Values estimated by a neural network for possibly hypothetical materials (not simulated directly).

Sm(IO3)3 (P21/c) / ML-r2SCAN meta-GGA / electron effective mass 2.3 electron masses
Dy$_2$SrBaTe$_2$Se$_3$ (P$\bar{1}$, No. 2) / ML-r²SCAN+rVV10 / electron effective mass 0.5 electron masses
Ru$_3$In$_6$Ti$_6$Hf$_3$O$_{28}$ (R3, No. 146) / ML-r²SCAN+U / electron effective mass 3 electron masses
UBr4F (I4/m) / ML-r²SCAN+rVV10 / electron effective mass 16 electron masses
Sn$_3$InTl$_2$La$_6$O$_{18}$ (C2/c, No. 15) / ML-r2SCAN meta-GGA / electron effective mass 4 electron masses
Rb3KTe2 (P-4m2, #115) / ML-r²SCAN+rVV10 / electron effective mass 0.3 electron masses
Cs2LiFeCl6 (Fm-3m) / ML-r²SCAN+U / electron effective mass 9 electron masses
Al$_2$TlP$_3$PbO$_{12}$ (P2$_1$2$_1$2$_1$, No. 19) / ML-r²SCAN+rVV10 / electron effective mass 1.9 electron masses
LaBaAs$_2$S$_6$ (P2$_1$/c, No. 14) / ML-r²SCAN+rVV10, without spin-orbit coupling, over all directions / electron effective mass 1.3 electron masses
Sr2Y2MgTi3O12 (P21/c) / ML-r2SCAN meta-GGA / electron effective mass 1.0 electron masses
Ta$_2$O$_9$Pt$_2$ (P2$_1$/c, No. 14) / ML-r2SCAN meta-GGA / electron effective mass 0.9 electron masses
SnRb$_2$F$_6$ (P$\bar{3}$m1, No. 164) / ML-r2SCAN meta-GGA / electron effective mass 0.7 electron masses
Ir$_2$RuTi$_2$Ge$_2$ (R3m, No. 160) / ML-r2SCAN meta-GGA / electron effective mass 0.8 electron masses
Pb$_9$O$_4$Br$_{10}$ (P4/n, No. 85) / ML-r²SCAN+rVV10 / electron effective mass 0.8 electron masses
Eu$_2$SiSe$_4$ (P2$_1$/m, No. 11) / ML-r²SCAN+rVV10 / electron effective mass 0.6 electron masses
TcHBrF$_6$ (P1, No. 1) / ML-r²SCAN+rVV10 / electron effective mass 24 electron masses
LiPdRhF6 (P-31c) / ML-r2SCAN meta-GGA / electron effective mass 15 electron masses
PaTlOS$_2$ (P4/mmm, No. 123) / ML-r2SCAN meta-GGA / electron effective mass 3 electron masses
TlSb(AsO4)2 (No. 147) / ML-r2SCAN meta-GGA / electron effective mass 0.7 electron masses
GaCo$_2$F$_7$ (P2$_1$/m, No. 11) / ML-r²SCAN+U / electron effective mass 4 electron masses
CeSrBr$_6$ (C2/c, No. 15) / ML-r²SCAN+rVV10 / electron effective mass 48 electron masses
Sc$_2$Ba$_3$S$_6$ (I4/mmm, No. 139) / ML-r2SCAN meta-GGA / electron effective mass 0.8 electron masses
MoPbF$_5$ (C2/c, No. 15) / ML-r²SCAN+U / electron effective mass 0.9 electron masses
Sr2Ge2S5 (P21/c) / ML-r2SCAN meta-GGA / electron effective mass 0.8 electron masses
C$_5$H$_4$S$_2$N$_2$ (P2$_1$/m, No. 11) / ML-r²SCAN+rVV10 / electron effective mass 3 electron masses
CrRb$_2$Cs$_4$Se$_6$S (Pnnn, No. 48) / ML-r²SCAN+rVV10 / electron effective mass 5 electron masses
Ge$_6$H$_{12}$O$_2$S$_4$ (C2/c, No. 15) / ML-r²SCAN+rVV10 / electron effective mass 0.7 electron masses
C10H15Cl2TaO (P-1) / ML-r²SCAN+rVV10 / electron effective mass 15 electron masses
Ce4H5OsI6Cl8 (R-3) / ML-r²SCAN+rVV10 / electron effective mass 38 electron masses
Li$_3$PoF (Pbam, No. 55) / ML-r²SCAN+rVV10 / electron effective mass 0.3 electron masses
B$_{12}$H$_{16}$MgO$_8$ (P2$_1$/c, No. 14) / ML-r²SCAN+rVV10 / electron effective mass 6 electron masses
NiSiTe3 (C2/m) / ML-r²SCAN+rVV10 / electron effective mass 0.5 electron masses